AsPd9SeS8 in P4/mmm, #123 | ML-r2SCAN | E_f: -0.4 eV atom⁻¹
Sc2O3 (scandium sesquioxide) in C2/m, #12, hydrogen at an interstitial site (H_i), in the growth that favours it most | ML-r²SCAN with HSE06 band edges (remark: further charges may be stable) | defect formation energy E^f for a mid-gap Fermi level: 1.0 eV
Ba4In4Fe4Co3Cu4O26 in P4mm, #99 | ML-HSE06 | predicted VBM–CBM gap: 0.3 eV
Zn2Ag7F10 in Fmm2, #42 | ML-PBEsol+U (remark: without LO-TO splitting) | ω_max(Γ): 436 cm-1
phosphorus lutetium aluminum oxide glass (Lu/(P+Lu+Al) = 0.33, Al/(P+Lu+Al) = 0.33) | ML-r²SCAN+rVV10 (remark: a learned potential made the glass) | ΔE_form: -3.2 eV atom⁻¹
Fm-3m Ac(111) on R-3m RbDyO2(10-14) | ML-r²SCAN+rVV10 (remark: this method failed a lab check) | ideal work of separation: 0.8 J/m^2
β-(Al0.375Ga0.625)2O3/β-AlGaO3 heterostructure grown on β-Ga2O3(010) | an ML model of a dielectric-dependent hybrid+SOC (remark: this method failed a lab check) | conduction band step from β-Al0.75Ga1.25O3 to β-AlGaO3: 0.3 eV
Y2In2Te3Se2S2(100) surface in P-1, #2 | ML-r2SCAN | surface energy σ: 0.2 J/m^2
bilayer TaTe2Cl2 | ML-r²SCAN+rVV10 (remark: this method failed a lab check) | W_sep: 0.25 J/m^2
amorphous As22Ge55Sb23 | ML-HSE06 (remark: a learned potential made the glass) | predicted gap without tail states: 1.4 eV
Cs4H2ClF in Imma | ML-r²SCAN+rVV10 | E_f: -1.4 eV atom⁻¹
Ni3CdGe2 in P6/mmm, #191, neutral nickel-site vacancy (V_Ni), Ni-rich | ML-r2SCAN | energy of formation: 0.9 eV